Surrogate-model predictions

a hexagonal LaZn<sub>5</sub>(10-10)/hexagonal Pm(0001) stack was studied in ML-r2SCAN+rVV10, where its work per unit area to separate the interface into two free surfaces equals 2.54 J m⁻².
Within ML-r2SCAN+rVV10, a rhombohedral Ba<sub>2</sub>PCl(0001)/cubic silicon(111) stack is found to have a work per unit area to separate the interface into two free surfaces of 0.98 J m⁻².
Within ML-r2SCAN+rVV10, a hexagonal V<sub>2</sub>GaC(0001)/rhombohedral gallium fluoride (10-14) stack (remark: this method failed a lab check: work of separation) is found to have a work per unit area to separate the interface into two free surfaces of 2.64 J m⁻².
Within ML-r2SCAN+rVV10, a trigonal magnesium iodide (0001)/trigonal selenium(10-10) stack is found to have a work per unit area to separate the interface into two free surfaces of 0.16 J m⁻².
a tetragonal tantalum phosphide (001)/trigonal titanium ditelluride (0001) stack was studied in ML-r2SCAN+rVV10, where its work per unit area to separate the interface into two free surfaces equals 2.31 J m⁻².
a cobalt(0001) coating on TiSi-terminated pentatitanium trisilicide (10−11) (Mn5Si3 type) was studied in ML-r2SCAN+rVV10 (remark: this method has passed no lab check, and failed one on pairs that react), where its reversible work per unit area to separate the interface into two free surfaces equals 3.75 J m⁻².
a rhombohedral Sb<sub>2</sub>Te<sub>2</sub>Se(0001)/rhombohedral nickel titanate (0001) stack was studied in ML-r2SCAN+rVV10, where its work per unit area to separate the interface into two free surfaces equals 0.62 J m⁻².
a cubic PaIr<sub>3</sub>(100)/monoclinic Cu<sub>6</sub>Sn<sub>5</sub>(110) stack was studied in ML-r2SCAN+rVV10, where its work per unit area to separate the interface into two free surfaces equals 3.96 J m⁻².